# Properties predicted by machine learning for possibly hypothetical materials (not first-principles results)

compound, symmetry, case, functional, remark, result
SnS, Pnma, Ca-on-Sn substitution (Ca_Sn), ML-HSE06, further charges may be stable, transition level above valence band (0/-1) 1.38 eV
BaTiO3/Ba0.5Sr0.5TiO3 heterojunction grown on KTa0.25Nb0.75O3(001), -, -, an ML model of a dielectric-dependent hybrid+SOC, this method failed a lab check, electron barrier from the first layer into the second 0.06 eV
In0.3125Ga0.6875As0.75Sb0.25/In0.125Ga0.875As0.5625Sb0.4375 heterojunction grown on InP(001), -, -, ML-HSE06+SOC, this method failed a lab check, hole barrier from the first layer into the second -0.10 eV
TiN (100) [Fm-3m]/ZnTe (110) [F-43m] Schottky contact, -, -, ML-r²SCAN+rVV10 with HSE06 band edges, this method failed a lab check, electron barrier 0.85 eV
Cs2SrGeO4, P21/m, -, ML-r²SCAN, -, electronic permittivity by r2SCAN 3.04
OsFeIr2, P-6m2, -, ML-r²SCAN, -, shear modulus 160 GPa
FeTa2F12, P-1, -, ML-r²SCAN+U and HSE06, -, electronic permittivity 2.21
HgCdOS, R3m, -, ML-HSE06, -, predicted band gap 0.30 eV
NdMg2 (110) [Fd-3m]/Si2N2O (010) [Cmc21] Schottky contact, -, -, ML-r²SCAN+rVV10 with HSE06 band edges, this method failed a lab check; 4f levels left out, electron barrier 3.24 eV
Y2BiO2 (101) [I4/mmm]/BaSi6N8 (010) [Imm2] Schottky contact, -, -, ML-r²SCAN+rVV10 with HSE06 band edges, this method failed a lab check, electron barrier 2.27 eV
Ge2Ti3O8, C2/m, -, ML-r²SCANh, -, static dielectric constant 51.6
MnGaSbO5, Pbam, -, ML-r²SCAN, without LO-TO splitting, highest zone-center phonon 770 cm⁻¹
Zr2Ru3B6, Cmmm, -, ML-r²SCAN, -, shear modulus 166 GPa
LaGaO3, P21/m, "native Ga interstitial (Ga_i), at the allowed chemical potentials that minimize its formation energy", ML-r²SCAN with HSE06 band edges, further charges may be stable, formation energy with Fermi level in mid gap 1.08 eV
CsZnCrTe3, P21/m, -, "ML-HSE06 with spin-orbit coupling where it matters, over all directions", -, electron effective mass 1.06 electron masses
Y2SiO5 (001) (X2 oxyorthosilicate type)–Au (001) interface, -, -, ML-r²SCAN+rVV10 with HSE06 band edges, -, electron barrier 4.09 eV